Machine-learning estimates, not calculations

baddeleyite-type HfO2, Ba on Hf's site next to C on Hf's site | ML-predicted HSE06 | association energy for Ba_Hf(-2) + C_Hf(0) → Ba_Hf–C_Hf(-2): 1.63 eV
β-Si3N4 [P63/m], extra H atom between lattice sites immediately neighbouring Ca at a site normally held by Si | ML-HSE06 | association energy for Ca_Si(-2) + H_i(+1) → Ca_Si–H_i(-1): 2.45 eV
3C-SiC, first-neighbour pair formed by a single Al atom replacing Si and an interstitial Cu atom | ML-HSE06 | binding energy of the 0 complex: 0.87 eV
zinc-blende GaAs, first-neighbour pair formed by a single Al atom replacing Ga and a single Cl atom replacing As | ML-predicted HSE06 | complex binding energy for total charge +2: 0.16 eV
alpha-Al2O3 [R-3c], Sc substituting for Al immediately neighbouring the Mg_Al substitutional defect | ML-predicted HSE06 | charge-neutral pair binding energy: 0.24 eV
bixbyite Sc2O3, Be on Sc's site next to a vacancy of O | ML-HSE06 | defect-pair binding energy for Be_Sc(-1) + v_O(0) → Be_Sc–v_O(-1): 0.23 eV
Hf0.5Zr0.5O2 in hafnia's polar orthorhombic form, with Hf and Zr in alternate (001) planes, Na on Hf's site next to interstitial C | ML-estimated HSE06 | binding energy for Na_Hf(-3) + C_i(+1) → Na_Hf–C_i(-2): 1.35 eV
sphalerite ZnSe, C_i interstitial beside In at a Zn site | ML-HSE06 | binding energy associated with In_Zn(+1) + C_i(-1) → In_Zn–C_i(0): 0.68 eV
beta-Ga2O3, Ge_Ga substitutional defect with a single I atom replacing O as its nearest neighbour | surrogate HSE06 | binding energy (positive if they attract) (Ge_Ga(+1) + I_O(+1) → Ge_Ga–I_O(+2)): -0.67 eV
tetragonal SnO, In on Sn's site next to Y on Sn's site | surrogate HSE06 | binding energy for all-neutral constituents: 0.85 eV
α-quartz SiO2, one Li atom in place of a host Si atom adjacent to substitutional Ge on the Si site | ML-estimated HSE06 | binding energy for all-neutral constituents: 0.57 eV
zinc-blende AlAs, single Ga atom replacing Al immediately neighbouring Cu occupying one Al site | ML-predicted HSE06 | binding energy of the -2 complex: -0.02 eV
silicon, first-neighbour pair formed by C at a site normally held by Si and a single Si interstitial | surrogate HSE06 | binding energy for C_Si(0) + Si_i(0) → C_Si–Si_i(0): 1.39 eV
2H-AlN, 1NN complex of the Sr-on-Al substitution with substitutional Si on the N site | ML-predicted HSE06 | reaction energy gain for Si_N(0) + Sr_Al(-1) → Si_N–Sr_Al(-1): 0.45 eV
hafnon, HfSiO4, Ag_Si-Fe_Si pair | ML-estimated HSE06 | pair binding energy for a Fermi level at mid-gap: -0.76 eV
hexagonal BN, Na substituting for B and Mo on the B sublattice side by side | ML-HSE06 | binding energy associated with Mo_B(+1) + Na_B(-2) → Mo_B–Na_B(-1): 2.52 eV